Rough figures, taken from calculations and perturbed at random

| Formula | Symmetry | System | Theory | Remark | Result |
|---|---|---|---|---|---|
| rutile SnO2 | - | complex of F replacing an O atom and a missing Sn atom | approximate HSE06 | the host may rearrange around F_O–v_Sn(0); F_O–v_Sn can rearrange into a lower defect | thermodynamic charge transition level (0/-2) from the valence band 1.99 eV |
| wurtzite ZnO | - | Li in place of one Zn atom paired with a vacancy on the Zn site | approximate HSE06 | - | transition level above valence band (0/-1) 0.2 eV |
| hexagonal GaN | - | V_Ga defect and C substituting for N side by side | approximate HSE06 | C_N–v_Ga(+4) can rearrange into a lower defect; C_N–v_Ga(+2) can rearrange into a lower defect; C_N–v_Ga can rearrange into a lower defect | E(+4/+2) − E_VBM 0.53 eV |
| monoclinic HfO2 | P21/c | strontium atom occupying a hafnium site | approximate HSE06 | the host may rearrange around Sr_Hf(0) | location of ε(0/-2) above the valence band edge 1.09 eV |
| bulk 2H-MoS2 | - | substitutional Se on the S site immediately neighbouring an interstitial H atom | approximate HSE06 | - | energy of the +1/0 transition above the valence band top 0.81 eV |
| HfZrO4 | Pc | single N atom replacing O next to Si occupying one Hf site, an ordered alloy | approximate HSE06 | - | (+3/+2) level measured from the valence band maximum 2.62 eV |
| α-quartz SiO2 | P3221 | C at an O site next to N in place of one O atom | approximate HSE06 | C_O–N_O(-1) has rearranged away from the named sites; C_O–N_O(-1) may not be converged; C_O–N_O(-3) may not be converged | -1/-3 level, VBM-referenced 7.11 eV |
| rock-salt MgO | - | B_Mg substitutional defect and a single F atom replacing O side by side | approximate HSE06 | B_Mg–F_O can rearrange into a lower defect | ε(+2/+1) above the valence band maximum 5.07 eV |
| crystalline InGaZnO4, with Ga and Zn ordered in rows | - | substitutional W on the In site next to interstitial H | approximate HSE06 | at or just beyond a band edge in HSE06 | +2/+1 level relative to the VBM 3.39 eV |
| hexagonal La2O3 | P-3m1 | nearest-neighbour configuration of the H_i defect and an interstitial H atom | approximate HSE06 | - | (0/-2) level measured from the valence band maximum 3.87 eV |
| cubic BN | - | vacancy on the B site | approximate HSE06 | - | -1/-2 ionization level above the VBM 2.97 eV |
| α-Al2O3 | - | complex of a Cl_O substitution and Y replacing an Al atom | approximate HSE06 | the host may rearrange around Cl_O–Y_Al(-1) | +1/-1 charge-state transition energy above the VBM 7.76 eV |
| monoclinic ZrO2 | - | nearest-neighbour configuration of C on the O sublattice and the Cl-on-O substitution | approximate HSE06 | a level of C_O–Cl_O may be missing | ε(-1/-2) − E_V 5.12 eV |
| w-AlN | - | one Ge atom in place of a host Al atom immediately neighbouring the H_i defect | approximate HSE06 | - | +2/0 charge-state transition energy above the VBM 2.84 eV |
| 4H-SiC | - | single F atom replacing C with N occupying one C site as its nearest neighbour | approximate HSE06 | - | ε(0/-1) − E_V 2.85 eV |